# A fitted model's guesses

We ran ML-r²SCAN with HSE06 band edges on N on O's site in CaAs2O6 (space group P-31m) (remark: further charges may be stable) and found that its (0/−) CTL above the VBM is 3.20 eV.
We ran ML-r²SCAN with HSE06 band edges on a Ti3Au contact to Ge (111) (remark: this method failed a lab check) and found that its n-SBH is 0.46 eV.